# Values estimated by a neural network for possibly hypothetical materials

Within ML-r2SCAN, monoclinic CePd3As2 [C2/m] is found to have an electrical resistivity times electron mean free path (ρ·λ) for transport along the best axis of 22.7 ×10⁻¹⁶ Ω m².

monoclinic La2Mn2CP2 [C2/m] was studied in ML-r2SCAN, where its electrical resistivity times electron mean free path (ρ·λ) for transport along the best axis equals 42.0 ×10⁻¹⁶ Ω m².

Within ML-r2SCAN+rVV10, Cu12Sn4Te3S9 [C2/m] is found to have an electrical resistivity times electron mean free path (ρ·λ) for transport along the best axis of 32.1 ×10⁻¹⁶ Ω m².

tetragonal BaY4Zn5 [P4/mmm] was studied in ML-r2SCAN, where its electrical resistivity times electron mean free path (ρ·λ) for transport along the best axis equals 13.4 ×10⁻¹⁶ Ω m².

Within ML-r2SCAN, triclinic BaAu6Zn3 [P1] is found to have an electrical resistivity times electron mean free path (ρ·λ) for transport along the best axis of 17.1 ×10⁻¹⁶ Ω m².

Within ML-r2SCAN, tetragonal Cu5SiNiTe3S4 [P4/mmm] is found to have an electrical resistivity times electron mean free path (ρ·λ) for transport along the best axis of 25.7 ×10⁻¹⁶ Ω m².

Within ML-r2SCAN, monoclinic Sr4Zr3Ga18Rh3 [C2/m] is found to have an electrical resistivity times electron mean free path (ρ·λ) for transport along the best axis of 20.3 ×10⁻¹⁶ Ω m².

Within ML-r2SCAN, MnAl2Rh [I-4m2] is found to have an electrical resistivity times electron mean free path (ρ·λ) for transport along the best axis of 17.2 ×10⁻¹⁶ Ω m².

CrPd5Ca2 [I4mm] was studied in ML-r2SCAN, where its electrical resistivity times electron mean free path (ρ·λ) for transport along the best axis equals 20.5 ×10⁻¹⁶ Ω m².

Within ML-r2SCAN, orthorhombic Sc2Ni2In [Cmmm] is found to have an electrical resistivity times electron mean free path (ρ·λ) for transport along the best axis of 9.0 ×10⁻¹⁶ Ω m².

Within ML-r2SCAN, Mn2InAuN [P4/mmm] is found to have an electrical resistivity times electron mean free path (ρ·λ) for transport along the best axis of 18.8 ×10⁻¹⁶ Ω m².

ScRuRh2B [P4/mmm] was studied in ML-r2SCAN, where its electrical resistivity times electron mean free path (ρ·λ) for transport along the best axis equals 11.6 ×10⁻¹⁶ Ω m².